Surrogate-model predictions

surrogate HSE06 predicts that the first-neighbour pair formed by substitutional Mo on the In site and a single P atom replacing In in bixbyite In2O3 has a binding energy evaluated at the host's own trapped hole's level of -1.03 eV.
ML-HSE06 predicts that Si_Ga–V_Ga pair carrying total charge -2 in zinc-blende GaP has a migration barrier of 2.68 eV.
ML-predicted HSE06 predicts that the F_C substitutional defect and the O_C substitutional defect side by side in 4H-SiC has an energy gain upon F_C(0) + O_C(0) → F_C–O_C(0) of 1.57 eV.
ML-HSE06 gives C at a site normally held by O and Ti at a site normally held by Al side by side in θ-Al2O3 (remark: shallow levels aren't counted) a +4/+3 thermodynamic level (from VBM) of 1.06 eV.
ML-r2SCAN gives interstitial Te diffusion in YF3 [Pnma] (orthorhombic, charge +2) an activation energy for migration of 1.4 eV.
estimated HSE06 gives a vacancy on the Ge sublattice neighboring interstitial vanadium in quartz-type germanium dioxide an association energy for V_Ge⁰ + vanadium_i⁺ → (V_Ge–vanadium_i)⁺ (energy cost of separating the pair) of 4.9 eV.
estimated HSE06 predicts that the Sn-on-Si substitution as a nearest neighbour of one W atom in place of a host Si atom in c-Si has an energy gain upon Sn_Si(0) + W_Si(+1) → Sn_Si–W_Si(+1) of 0.16 eV.
surrogate HSE06 gives Co_int [0] in ZnSe [F-43m] (zinc-blende) a migration enthalpy of 0.31 eV.